# Machine-learning estimates (not calculations)

compound; space group; case; theory; result
Cs2PaNp2Se6; C2/m; -; ML-r2SCAN+rVV10; distance to the next conduction band of its spin 0.06 eV
In2GeTe; I-42d; T/K = 300; ML-r2SCAN+rVV10; lattice thermal conductivity in 100 nm grains 2.73 W/(m K)
MgRuTaO6; P4_2nm; -; ML-r2SCAN and HSE06; largest longitudinal d 2.2 pC/N
Rb4Y3US8; R-3m; -; ML-r2SCAN+rVV10; magnetisation 0.082 T